compound  symmetry  case  theory  remark  result
BaPt2Cd4  P42/mnm  -  ML-r2SCAN meta-GGA  -  bulk modulus 77 GPa
Si0.71875Ge0.1875Sn0.09375/Si0.84375Ge0.15625 on Si0.75Ge0.25(001)  -  -  ML-HSE06+SOC  this method failed a lab check  electron barrier from the first layer into the second -0.06 eV
LaAg(SeO4)2  P-1  -  ML-r2SCAN meta-GGA  -  hole mass 7.9 m_e
PaGaBr3Cl3  Cmm2  -  ML-HSE06 hybrid DFT  -  estimated band gap 2.49 eV
Si3Se  P2/c  -  ML-r2SCAN meta-GGA  -  estimated band gap 0.35 eV
Ac6Si6Se7S14  F222  -  ML-r2SCAN meta-GGA  -  shear modulus 21.5 GPa
K2RuO4  Pnma  -  ML-HSE06 hybrid DFT  -  electronic permittivity 2.83
Mg5Ti14Mo3O37  R3  -  ML-r2SCAN+U  -  hole mass 21.1 m_e
Lu4GeMo3O14  R3  -  ML-r2SCAN+U+rVV10  -  estimated band gap 1.57 eV
CrMnSi4  P6222  -  ML-r2SCAN meta-GGA  -  formation energy -0.19 eV/atom
Co4Cu6Pt5Au25  P3  -  ML-r2SCAN meta-GGA  -  estimated band gap 0.00 eV
Al–K–O glass (36.2 at.% Al, 6.4 at.% K and 57.4 at.% O)  -  -  ML-r2SCAN with HSE06's shift  a learned potential made the glass; this method failed a lab check  estimated Tauc gap 5.31 eV
TiNi2Ga contact to diamond (110)  -  -  ML-r2SCAN with HSE06 band edges  this method failed a lab check  electron barrier 4.31 eV
La2YHfP4  P2/m  (001) surface  ML-r2SCAN meta-GGA  -  work function 2.33 eV
S2O4(V2O7)  Pnma  point defect Cl_S, Δμ at the growth limit of lowest defect ΔH_f  ML-r2SCAN with HSE06 band edges  further charges may be stable  formation energy with Fermi level in mid gap 1.06 eV
PrZn3AlTi3O12  R-3  -  ML-HSE06 hybrid DFT  4f levels left out  estimated band gap 4.44 eV
W (110) on top of Na2O (110) (antifluorite type)  -  -  ML-r2SCAN+rVV10 with HSE06 band edges  -  electron barrier 0.03 eV
Zr3Ti2Pt3  P63/mcm  -  ML-r2SCAN meta-GGA  -  bulk modulus 165 GPa
LiNbO3-type MgSnO3  -  point defect Pt_Mg  ML-HSE06 hybrid DFT  further charges may be stable  transition level above valence band (+1/0) 3.28 eV
LaC2 contact to Si (110)  -  -  ML-r2SCAN meta-GGA  -  interface energy 0.25 J/m²
Ga2Te3  Cc  -  ML-r2SCAN and r2SCAN+rVV10  -  static dielectric constant 13.0
orthorhombic PtSi (101) on top of cubic ScNiSb (100)  -  -  ML-r2SCAN+rVV10  this method failed a lab check  work of separation 2.52 J/m²
ordered Ta2Te0.5Se1.5S  P-3m1  -  ML-r2SCAN meta-GGA  -  formation energy -0.89 eV/atom
stack with a mixed oxide of polonium (50%) and strontium (50%) between amorphous SiO2 and amorphous HfO2 at a coverage of 10.9×10¹⁴ cations/cm²  -  -  ML-r2SCAN meta-GGA  a learned potential made the glass; this method failed a lab check; the HfO2 is largely crystalline  threshold shift -1.093 V